Estimates, from a fitted model

For each compound: ML-estimated formation enthalpy [eV per atom]; ML-estimated Youngs modulus [GPa]
SiVZn2: -0.21, 190
europium telluride (Eu2Te3): -1.57, 48
Tm-Os compound TmOs2: -0.33, 220
AsEuHSr: -1.13, 67
Zr-Au compound ZrAu2: -0.62, 130
BCa2H7: -0.47, 59
Na3SrIn3Br14: -1.44, 16
Mo-Rh compound Mo8.8Rh4.2: -0.05, 260
C4OZr5: -1.51, 380
vanadium aluminum fluoride (VAlF8): -3.15, 54
S6TeZn3: -0.57, 55
iron iodide (FeI3): -0.30, 20
SbTe: -0.12, 48
Br2O2S3: -0.50, 17
Li0.63In1.37: -0.23, 40
hexagonal thulium indium oxide (TmInO3) (P63cm): -2.95, 180
Ti-Ni compound Ti2Ni7: -0.41, 240
In8Te12.8S2.2: -0.37, 33
rubidium silver bismuth iodide (Rb2AgBiI6): -0.91, 19
GdFe4B: -0.22, 190
Mg2B2Se5: -0.78, 49
Zr-Ta compound ZrTa2: -0.05, 90
GaIn2Se: -0.36, 46
potassium rubidium dysprosium sulfide (KRb4DyS4): -1.58, 27
Na-Mg compound NaMg2: 0.00, 29
magnesium boride (Mg3B8): -0.18, 260
Sr2HN: -0.74, 77
Bi2O5S: -1.38, 64
Lu-Mg compound Lu5Mg24: -0.04, 56
BrK2Nb3O11: -2.19, 75
rhombohedral Co-Mo compound Co3.37Mo9.63 (R-3m): 0.00, 290
AlCaF12NbV: -3.53, 74